# Properties predicted by machine learning for real and hypothetical materials (not calculations)

We ran ML-r2SCAN+rVV10 on CaSc2Te4 in P2/m and found that its conduction-band effective mass is 0.44 mₑ.
We ran ML-r2SCAN+rVV10 with HSE06 band edges on Au(111)/fluorite-type CeO2(111) and found that its Schottky barrier height for electrons is 0.99 eV.
We ran ML-r2SCAN+rVV10 on amorphous Ta63H19W12N6 at 2.662 g/cm³ (remark: a learned potential made the glass) and found that its E_form is 0.15 eV/atom.
When the (10-12) face of Zr2VIr3 in P6_3/mmc is calculated with ML-r2SCAN meta-GGA, the work function φ is 3.85 eV.
When the (001) face of Sr3NbAs3O in Pnma (from the bulk band edges) is calculated with ML-HSE06 hybrid DFT, the ionization energy is 4.04 eV.
We ran ML-r2SCAN+D4 on Cs4Te3 in R-3m and found that its formation enthalpy is -1.15 eV/atom.
When amorphous In96Mg4 oxide is calculated with ML-r2SCAN meta-GGA (remark: a learned potential made the glass), the low-frequency dielectric constant is 15.8.
When the Si/a-MgSiSe3 interface is calculated with ML-r2SCAN with hybrid band edges (remark: a learned potential made the glass; this method failed a lab check), the CBO (MgSiSe3 relative to Si) is 1.47 eV.